Estimates for ideal, clean interfaces

{"formula": "LaOBr(001) on NdB3O6(10-1)", "xc": "ML-estimated r2SCAN+rVV10", "ideal work of separation (W_sep) [J m-2]": 0.31}
{"formula": "Cr3C2(100) on La2O2S(01-11)", "xc": "ML-estimated r2SCAN+rVV10", "remark": "this method failed a lab check: work of separation", "ideal work of separation (W_sep) [J m-2]": 1.83}
{"formula": "Nb3B4(001) on PdS(110)", "xc": "ML-estimated r2SCAN+rVV10", "remark": "this method failed a lab check: work of separation", "ideal work of separation (W_sep) [J m-2]": 2.9}
{"formula": "Pm-3n Nb3Sn(100) on P63/mmc Zr(10-10)", "xc": "ML-estimated r2SCAN+rVV10", "ideal work of separation (W_sep) [J m-2]": 4.09}
{"formula": "Nb(110)/Si2N2O(010)", "xc": "ML-estimated r2SCAN+rVV10", "remark": "this method failed its lab check", "separation work [J m-2]": 2.79}
{"formula": "Cd(0001)/CeO2(110)", "xc": "ML-estimated r2SCAN+rVV10", "remark": "this method failed a lab check: a work of adhesion's change between two substrates", "separation work [J m-2]": 0.91}
{"formula": "NbAs2(001) on NdCd(111)", "xc": "ML-estimated r2SCAN+rVV10", "ideal work of separation (W_sep) [J m-2]": 3.3}
{"formula": "CaF2(110) on rhombohedral LaAlO3(01-12)", "xc": "ML-estimated r2SCAN+rVV10", "ideal work of separation (W_sep) [J m-2]": 1.12}
{"formula": "Mo2GaC(0001) on Ir3Si(101)", "xc": "ML-estimated r2SCAN+rVV10", "ideal work of separation (W_sep) [J m-2]": 5.89}
{"formula": "Pm-3m TmMg(100) on I4/mcm Ta2B(001)", "xc": "ML-estimated r2SCAN+rVV10", "ideal work of separation (W_sep) [J m-2]": 3.51}
{"formula": "RuAl(110)/CeO2(111)", "xc": "ML-estimated r2SCAN+rVV10", "remark": "this method failed a lab check: a work of adhesion's change between two substrates", "separation work [J m-2]": 2.02}
{"formula": "CoGa(111) on Zr2N2S(0001)", "xc": "ML-estimated r2SCAN+rVV10", "remark": "this method failed a lab check: work of separation", "ideal work of separation (W_sep) [J m-2]": 2.37}